Estimated by a model fitted to DFT

When a cubic rubidium hexachlorotellurate (100)/cubic cesium hexachloroplumbate(IV) (100) stack is calculated with ML-r²SCAN+rVV10, the W_sep is 0.45 J/m².
We ran ML-r²SCAN+rVV10 on a β-Mo₂N(001)/B₂₇-TiB(101) stack and found that its W_sep is 4.29 J/m².
When Al3Sc(111) on Re-ended ReB2(0001) (rhenium diboride structure) is calculated with ML-r²SCAN+rVV10 (remark: this method has passed no lab check, and failed one on pairs that react), the W_sep is 4.24 J/m².
When Pm-3m Sc3InN(110) on Imma BaAg2(112) is calculated with ML-r²SCAN+rVV10, the W_sep is 1.6 J/m².
When a cubic PtSn₂(110)/fcc rhodium(111) stack is calculated with ML-r²SCAN+rVV10, the W_sep is 3.06 J/m².
We ran ML-r²SCAN+rVV10 on a monoclinic tantalum diantimonide (101̄)/hexagonal Ru₇B₃(101̄0) stack and found that its W_sep is 2.75 J/m².
When a tetragonal CuAu(001)/CsCl-type YbIn(100) stack is calculated with ML-r²SCAN+rVV10, the W_sep is 2.79 J/m².
We ran ML-r²SCAN+rVV10 on I41md NbAs(001) on Cmcm ZrSi(010) and found that its W_sep is 4.15 J/m².
We ran ML-r²SCAN+rVV10 on a cubic titanium carbide (100)/trigonal discandium carbide (011̄1) stack and found that its W_sep is 2.47 J/m².
When the Zr-terminated zirconium diboride (0001)/calcium(111) interface is calculated with ML-r²SCAN+rVV10 (remark: this method has passed no lab check, and failed one on pairs that react), the W_sep is 2.17 J/m².
When an orthorhombic nickel germanide (101)/trigonal AgScSe₂(101̄0) stack is calculated with ML-r²SCAN+rVV10 (remark: this method failed a lab check: work of separation), the W_sep is 1.48 J/m².
We ran ML-r²SCAN+rVV10 on a hexagonal technetium(101̄0)/monoclinic bismuth oxide (010) stack (remark: this method failed a lab check: work of separation) and found that its W_sep is 1.38 J/m².
We ran ML-r²SCAN+rVV10 on a hexagonal palladium silicide (112̄1)/1T-PdTe₂(0001) stack and found that its W_sep is 1.3 J/m².
We ran ML-r²SCAN+rVV10 on a CsCl-type PrCd(111)/palmierite-type strontium orthovanadate (0001) stack (remark: this method failed a lab check: work of separation) and found that its W_sep is 1.51 J/m².
We ran ML-r²SCAN+rVV10 on a trigonal Ti₆O(101̄0)/trigonal Ti₃O(101̄0) stack and found that its W_sep is 4.94 J/m².
We ran ML-r²SCAN+rVV10 on a tetragonal Sr₂Nb₅O₉(001)/orthorhombic Na₂PtO₂(001) stack (remark: this method failed a lab check: work of separation) and found that its W_sep is 1.04 J/m².
When R-3m YOF(0001) on I41/a CaZnF4(101) is calculated with ML-r²SCAN+rVV10, the W_sep is 0.67 J/m².
We ran ML-r²SCAN+rVV10 on a C15 MgCu₂(110)/β-Mn-type Mo₃Al₂C(110) stack and found that its W_sep is 3.68 J/m².
When a tetragonal Ti₅Se₄(110)/bcc potassium(110) stack is calculated with ML-r²SCAN+rVV10, the W_sep is 0.55 J/m².
We ran ML-r²SCAN+rVV10 on a CsCl-type YbIn(111)/tetragonal magnesium fluoride (101) stack (remark: this method failed a lab check: work of separation) and found that its W_sep is 0.83 J/m².
We ran ML-r²SCAN+rVV10 on a cubic iron rhodium (110)/cubic ZrRu(110) stack and found that its W_sep is 3.96 J/m².
When the molybdenum mononitride (0001)/vanadium(110) interface is calculated with ML-r²SCAN+rVV10 (remark: this method has passed no lab check, and failed one on pairs that react), the W_sep is 6.24 J/m².
When a hexagonal SrPd₅(101̄0)/ilmenite-type calcium stannate (011̄2) stack is calculated with ML-r²SCAN+rVV10 (remark: this method failed a lab check: work of separation), the W_sep is 1.36 J/m².
When a zircon-type calcium chromate (100)/rhombohedral RbDyS₂(0001) stack is calculated with ML-r²SCAN+rVV10, the W_sep is 0.35 J/m².